Machine-learning estimates, not calculations

C-type Y2O3, Ti_Y-Ca_Y associate by ML-predicted HSE (remark: shallow levels aren't counted) → trap level E_t − E_v (+/0) 0.6 eV
zinc-blende AlAs, migration of the Sb interstitial, singly negative by ML-estimated r²SCAN → migration barrier 0.91 eV
HfO2 in Pca21, Lu on Hf's site next to Na on Hf's site by ML-estimated HSE (remark: shallow levels aren't counted) → trap level E_t − E_v (+/0) 0.59 eV
molybdenite (MoS2) in No. 194, Na_i-Sc_Mo associate by ML-estimated HSE → E_b (Sc_Mo^{2-} + Na_i^{+} → (Sc_Mo-Na_i)^{-}, positive = bound) 0.87 eV
c-In2O3, F_i-Na_In associate by ML-estimated HSE → E_b (Na_In^{2-} + F_i^{-} → (Na_In-F_i)^{3-}, positive = bound) -0.39 eV
θ-Al2O3 in C2/m, Mn on Al's site next to Re on Al's site by surrogate HSE → E_b (Mn_Al^{+} + Re_Al^{2+} → (Mn_Al-Re_Al)^{3+}, positive = bound) -1 eV
WS2 in P63/mmc, P migration by the interstitial mechanism, bulk 2H, charge -1 by ML-predicted r²SCAN → migration barrier 1.04 eV
β-Ga2O3, F_O-As_O associate by surrogate HSE → E_b (As_O^{+} + F_O^{+} → (As_O-F_O)^{2+}, positive = bound) -0.09 eV
InP in F-43m, Pt migration by the interstitial mechanism, zinc-blende, charge +2 by ML-predicted r²SCAN → migration barrier 0.99 eV
4H-SiC, F_C-F_C associate by ML-HSE → E_b (neutral defects, positive = bound) 2.36 eV
zinc-blende BN, Re_B-C_N associate by ML-predicted HSE (remark: shallow levels aren't counted) → trap level E_t − E_v (+/0) 3.7 eV
HfZrO4 in No. 7, H_i-K_Hf associate, ordered arrangement of the alloy atoms by ML-predicted HSE → E_b (neutral defects, positive = bound) 4.77 eV
diamond-cubic Si, vacancy-assisted diffusion of substitutional Sn on Si sites, doubly negative by ML-r²SCAN → migration barrier 1.57 eV
zinc-blende ZnS, migration of the As interstitial, singly negative by ML-r²SCAN → migration barrier 0.89 eV
orthorhombic YF3, migration of the Ba interstitial, doubly positive by estimated r²SCAN → migration barrier 1.81 eV
monoclinic ZrO2 in No. 14, H_i-Na_Zr associate by estimated HSE → E_b (Na_Zr^{3-} + H_i^{+} → (Na_Zr-H_i)^{2-}, positive = bound) 1.19 eV
2H-AlN, V_N-C_Al associate by ML-predicted HSE → E_b (Fermi energy at the conduction band edge, positive = bound) 2.58 eV
zinc-blende GaP, migration of the As interstitial, singly positive by surrogate HSE → migration barrier 0.75 eV
diamond-cubic Ge, Au_Ge-As_Ge associate by estimated HSE → E_b (As_Ge^{+} + Au_Ge^{2-} + e⁻ → (As_Ge-Au_Ge)^{2-}, positive = bound) 0.93 eV
LaAlO3 in R-3c, Y migration by the interstitial mechanism, rhombohedral, charge +3 by ML-r²SCAN → migration barrier 2.11 eV
alpha-quartz SiO2 in No. 154, Li_i-K_i associate by surrogate HSE → E_b (neutral defects, positive = bound) 3.83 eV
wurtzite GaN in P63mc, C on N's site next to Y on Ga's site by ML-predicted HSE → E_b (Fermi energy at the valence band edge, positive = bound) 0.85 eV
zinc-blende GaAs, Zr_Ga-Nb_Ga associate by ML-HSE → E_b (Nb_Ga^{0} + Zr_Ga^{+} → (Nb_Ga-Zr_Ga)^{+}, positive = bound) 0.17 eV
quartz-type GeO2, Ge_i-Cu_Ge associate by ML-estimated HSE (remark: shallow levels aren't counted) → trap level E_t − E_v (2+/+) 0.36 eV